{"formula": "CoZn13/GaAs (110) contact", "xc": "ML-r2SCAN", "interface energy per unit area [J/m^2]": 0.82}
{"formula": "triclinic La3Al2BAs6", "sg": "P-1, no. 2", "xc": "ML-r2SCAN+rVV10", "hole effective mass [m_0]": 0.62}
{"formula": "(311)-oriented cubic NaSbN2 surface", "sg": "Fd-3m, no. 227", "xc": "ML-r2SCAN+rVV10", "IP [eV]": 3.96}
{"formula": "amorphous Ti77Al23 oxynitride with 35% N", "xc": "ML-r2SCAN+rVV10", "remark": "a learned potential made the glass", "material density [g/cm^3]": 3.94}
{"formula": "amorphous Ta67Si27Lu6 oxide", "xc": "ML-r2SCAN+rVV10", "remark": "a learned potential made the glass", "ΔEf [eV atom⁻¹]": -3.04}
{"formula": "(100)-oriented monoclinic C18H19N surface", "sg": "C2, no. 5", "case": "from the bulk band edges", "xc": "ML-r2SCAN", "IP [eV]": 4.88}
{"formula": "orthorhombic Zr2CdIn", "sg": "Pmc21, no. 26", "case": "In hopping between interstitial positions, path: the easiest", "xc": "ML-r2SCAN on a learned potential's paths", "migration energy [eV]": 0.35}
{"formula": "CsBe4As3", "sg": "R-3m", "case": "neutral Cs vacancy, Cs-rich", "xc": "ML-r2SCAN", "E_f [eV]": 1.62}
{"formula": "C (100) [Fd-3m] grown on Na2Se (110) [Fm-3m]", "xc": "ML-r2SCAN+rVV10 with HSE06 band edges", "VBM of C relative to Na2Se [eV]": 0.55}
{"formula": "Ni (001)/BaO-ended cubic perovskite-structured BaZrO3 (001)", "xc": "ML-r2SCAN+rVV10", "remark": "this method failed a lab check", "W_sep [J/m^2]": 1.17}
{"formula": "amorphous SiO2/HfO2 with an oxide layer of 75% Al and 25% Mo", "xc": "ML-r2SCAN", "remark": "a learned potential made the glass; this method failed a lab check; the HfO2 is largely crystalline", "Vth change [V]": 0.130}
{"formula": "Sb", "sg": "R-3m", "case": "dilute Nb solute", "xc": "ML-r2SCAN+rVV10", "solution enthalpy referenced to the pure solute element [eV]": 1.64}
{"formula": "amorphous silicon aluminum oxynitride (Al/(Si+Al) = 0.34, N/(N+O) = 0.71)", "xc": "ML-r2SCAN", "remark": "a learned potential made the glass", "εs": 8.5}
{"formula": "rhombohedral K2LiAl3F12", "sg": "R-3m, no. 166", "xc": "ML-r2SCAN", "remark": "without LO-TO splitting", "highest optical phonon frequency at Γ [cm⁻¹]": 725}
{"formula": "Pb (111)/W5Si3-structured W5Si3 (101)", "xc": "ML-r2SCAN+rVV10", "remark": "this method failed a lab check", "W_sep [J/m^2]": 1.82}
{"formula": "(100)-oriented cubic Ti2ReSi surface", "sg": "Fm-3m, no. 225", "xc": "ML-PBEsol", "γ_surf [J/m^2]": 2.10}
{"formula": "V2Ga5/BP (110) contact", "xc": "ML-r2SCAN with HSE06 band edges", "remark": "this method failed a lab check", "n-SBH [eV]": 1.35}
{"formula": "RhSn/diamond (100) contact", "xc": "ML-r2SCAN", "interface energy per unit area [J/m^2]": 4.47}
{"formula": "bilayer NaNbCl6", "xc": "ML-r2SCAN+rVV10", "remark": "this method failed a lab check", "work of separation W_sep [J/m^2]": 0.219}
{"formula": "1L-MoS2 contacted by NiSi2 (110)", "xc": "ML-r2SCAN+rVV10 with HSE06 band edges", "remark": "this method failed a lab check", "n-SBH [eV]": 0.73}
{"formula": "V (110)/rhombohedral perovskite-structured LaAlO3 (10−10)", "xc": "ML-r2SCAN+rVV10 with HSE06 band edges", "n-SBH [eV]": 1.37}
{"formula": "(101)-oriented tetragonal TiSi4Ge7 surface", "sg": "I-42d, no. 122", "case": "from the bulk band edges", "xc": "ML-r2SCAN", "IP [eV]": 4.80}
{"formula": "Rb6Te3SI14", "sg": "Pmmm", "xc": "ML-r2SCAN+rVV10", "ΔHf [eV atom⁻¹]": -0.91}
{"formula": "rhombohedral V6CrGa", "sg": "R-3m, no. 166", "xc": "ML-r2SCAN", "bulk elastic modulus [GPa]": 146}